ML-HSE predicts that AgBe2(BO3)F2 [R32] has a clamped-ion dielectric permittivity ε(∞) of 2.39. ML-r²SCAN gives copper containing dissolved lithium at 750 kelvin a grain boundary segregation free energy of -0.23 eV.